Approximate values from a learned model for real and hypothetical materials

According to an ML model of an optimally tuned hybrid with spin-orbit coupling, Ba5Ga6O14 in Cmc21, #36 has an estimated band gap of 5.7 eV. According to ML-HSE06, Sb on the Pd site in SbCuPdSe3 in P212121, #19 (remark: further charges may be stable) has a (+1/0) level relative to the valence band maximum of 0.6 eV. According to ML-r2SCAN and r2SCAN+rVV10, Cs8CdHgBi4Br24 in P-1, #2 has an ε_inf of 3.8. According to an ML model of a dielectric-dependent hybrid with spin–orbit coupling, β-Al0.75In0.5Ga0.75O3/β-Al1.5Ga0.5O3 on β-Ga2O3(−201) (remark: this method failed a lab check) has a valence-band offset (β-Al0.75In0.5Ga0.75O3 minus β-Al1.5Ga0.5O3) of 0.7 eV. At the ML-r2SCAN level, CaCuIr in P4/nmm shows an estimated band gap of 0.0 eV. According to ML-r2SCAN+rVV10, melt-quenched amorphous GeP (atomic ratio Ge:P = 78:22) (remark: a learned potential made the glass) has a material density of 4.8 g/cm^3. According to ML-r2SCAN, MgGaS2 in I-42d, #122 has a m_e* of 0.7 m_0. According to ML-r2SCAN with HSE06 band edges, W replacing Ta in BaTaSbO6 in P-31c, #163 (remark: further charges may be stable) has a (0/−1) level relative to the valence band maximum of 4.3 eV. At the ML-r2SCAN+rVV10 level, Rb2AgCl7 in C2/m shows a hole eff. mass of 1.9 m_0. At the ML-r2SCAN level, a-InZr (atomic ratio In:Zr = 77:23) (remark: a learned potential made the glass) shows a formation energy relative to the pure elements of -0.1 eV/atom. At the ML-r2SCAN+rVV10 level, a neutral Sr vacancy in SrMg3Te4 in P3m1, #156 (μ_Sr at the Sr-rich limit) shows a defect formation energy of 5.3 eV. At the ML-HSE06 level, CsYZnS3 in Cmcm, #63 shows an estimated band gap of 3.7 eV. According to ML-r2SCAN+rVV10, the Pb(111)/MgO(110) interface (remark: this method failed a lab check) has a work of separation of 0.9 J/m2. According to ML-RPBE, the (01-12) surface of La2Pt6Si in P-3m1 has a RPBE-calculated nitrogen adsorption energy ΔE_N* of 0.5 eV. At the ML-r2SCAN level, a Cr3Si contact on Ga2AsSb(001) shows an interface energy of 2.0 J/m2. At the ML-r2SCAN level, a TaSi2 contact on InGaAs2(110) shows an interface energy of 1.5 J/m2. At the ML model of the study of a defect (r2SCAN, against HSE06's band edges) level, N replacing O in Sm2MgSiO6 in P21/c, #14 (remark: further charges may be stable) shows a ΔH_f of the defect at E_F = E_VBM + E_g/2 in its most favorable growth limit of 1.4 eV. At the ML-r2SCAN+rVV10 level, amorphous Al55Si45 oxynitride with 71% N (remark: a learned potential made the glass) shows a material density of 3.1 g/cm^3. According to ML-r2SCAN with HSE06 band edges, a HfZn2 contact on ZnSe(001) (remark: this method failed a lab check) has an electron barrier height of 1.1 eV. According to ML-r2SCAN, a dilute Sn dopant in La in P63/mmc, #194 has an enthalpy of solution from the pure element of -1.8 eV. At the ML-r2SCAN+rVV10 level, C6H15PbO13P3 in P21, #4 shows a hole eff. mass of 5 m_0. According to ML-r2SCAN+rVV10 with HSE06 band edges, the Ir(100)/single-layer GaS junction (remark: this method failed a lab check) has an electron barrier height of 1.0 eV. At the ML-r2SCAN level, K4TcO5 in I4, #79 (remark: without LO-TO splitting) shows a highest-frequency Γ mode without LO–TO splitting of 756 cm-1. According to ML-PBEsol, the (110) surface of ZnHfN2 in I-42d has an IP of 4.4 eV. At the ML-r2SCAN level, Ba3Mg3Sc3InO12 in Pnnm, #58 shows a ΔH_f of -3.1 eV/atom. At the ML-HSE06 with spin–orbit coupling level, the InP/In0.625Al0.375As heterojunction on In0.375Al0.625As(001) (remark: this method failed a lab check) shows a valence-band offset (InP minus In0.625Al0.375As) of -0.3 eV. According to ML-r2SCAN, a Cu3Al electrode on a-SiO2 (remark: a learned potential made the glass; this method failed a lab check) has a gate electrode EWF of 4.1 eV. According to ML-r2SCAN+rVV10, Pt(111) on Al-ended AlB2(0001) (aluminium diboride structure) (remark: this method failed a lab check) has a work of separation of 4.5 J/m2. According to ML-r2SCAN, quasi-harmonic to first order, C6H12N6O10Zn in P-1, #2 has a mean linear thermal expansion coefficient at room temperature from r2SCAN of 20 ppm/K. According to ML-r2SCAN+rVV10, amorphous Ta71In15P14 oxide (remark: a learned potential made the glass) has an elastic modulus (E) of 83 GPa. According to ML-r2SCAN with HSE06's shift, amorphous Ga5Te71S24 (remark: a learned potential made the glass; this method failed a lab check) has an estimated optical gap E_opt from Tauc extrapolation of 0.6 eV. According to ML-r2SCAN+rVV10, Ba2V7Cu7P15Rh8 in P-3m1, #164 has a ΔH_f of -0.7 eV/atom.